Estimated by a model fitted to DFT

{"formula": "GaP", "case": "complex of a Na-for-Ga substitution and an O interstitial defect", "xc": "ML-estimated hybrid DFT (HSE06)", "pair binding energy (isolated defects minus complex) for neutral pair from neutral constituents [eV]": 0.83}
{"formula": "baddeleyite-type HfO2", "case": "complex of a B-for-Hf substitution and a Lu-for-Hf substitution", "xc": "ML-predicted hybrid DFT (HSE06)", "remark": "shallow levels aren't counted", "(−2/0) level relative to the valence band maximum [eV]": 1.36}
{"formula": "InP", "case": "complex of a C interstitial defect and an O interstitial defect", "xc": "ML-hybrid DFT (HSE06)", "pair binding energy (isolated defects minus complex) for C_i^+1 + O_i^0 -> (C_i–O_i)^+1 [eV]": 0.93}
{"formula": "MgO", "case": "complex of a F-for-O substitution and a Sn-for-Mg substitution", "xc": "ML-hybrid DFT (HSE06)", "remark": "shallow levels aren't counted", "(+1/+3) level relative to the valence band maximum [eV]": 3.69}
{"formula": "zircon-type HfSiO4", "case": "complex of a C-for-O substitution and a N interstitial defect", "xc": "ML-estimated hybrid DFT (HSE06)", "pair binding energy (isolated defects minus complex) for EF at the CBM [eV]": -1.23}
{"formula": "ZrO2", "sg": "P42/nmc", "case": "Sc migration by the vacancy mechanism, tetragonal, on Zr's site, paired with a vacancy of Zr, charge -5", "xc": "ML-DFT (r2SCAN)", "migration barrier [eV]": 3.02}
{"formula": "AlN", "case": "complex of a C interstitial defect and a Co interstitial defect", "xc": "surrogate hybrid DFT (HSE06)", "pair binding energy (isolated defects minus complex) for C_i^+1 + Co_i^+2 -> (C_i–Co_i)^+3 [eV]": -0.28}
{"formula": "zinc-blende Si0.5Ge0.5", "case": "complex of a Ba-for-Si substitution and a Ge-site vacancy, alloy in an ordered configuration", "xc": "estimated hybrid DFT (HSE06)", "pair binding energy (isolated defects minus complex) for neutral pair from neutral constituents [eV]": 3.23}
{"formula": "β-Ga2O3", "case": "complex of a Li-for-Ga substitution and a Ga-site vacancy", "xc": "ML-estimated hybrid DFT (HSE06)", "pair binding energy (isolated defects minus complex) for Li_Ga^-2 + V_Ga^-3 -> (Li_Ga–V_Ga)^-5 [eV]": -1.68}
{"formula": "rutile GeO2", "case": "diffusion of Ge-site Ba via Ge vacancies, charge state -6", "xc": "ML-DFT (r2SCAN)", "migration barrier [eV]": 2.69}
{"formula": "ZnSe", "sg": "F-43m", "case": "Hf migration by the vacancy mechanism, zinc-blende, on Zn's site, paired with a vacancy of Zn, charge 0", "xc": "estimated DFT (r2SCAN)", "migration barrier [eV]": 1.59}
{"formula": "wurtzite BeO", "case": "migration of the Hf interstitial, charge state +4", "xc": "ML-DFT (r2SCAN)", "migration barrier [eV]": 2.8}
{"formula": "C", "sg": "Fd-3m", "case": "O on C's site next to interstitial Cu", "xc": "estimated hybrid DFT (HSE06)", "remark": "shallow levels aren't counted", "(−1/0) level relative to the valence band maximum [eV]": 3.2}
{"formula": "fluorite-type CaF2", "case": "migration of the Ge interstitial, charge state +4", "xc": "estimated DFT (r2SCAN)", "migration barrier [eV]": 2.39}
{"formula": "sapphire (Al2O3)", "case": "complex of a Br-for-O substitution and a W-for-Al substitution", "xc": "ML-hybrid DFT (HSE06)", "pair binding energy (isolated defects minus complex) for neutral pair from neutral constituents [eV]": 2.57}
{"formula": "Ge", "case": "complex of substitutional Cl and a Li interstitial defect", "xc": "ML-hybrid DFT (HSE06)", "pair binding energy (isolated defects minus complex) for Cl_Ge^+1 + Li_i^+1 -> (Cl_Ge–Li_i)^+2 [eV]": 0.36}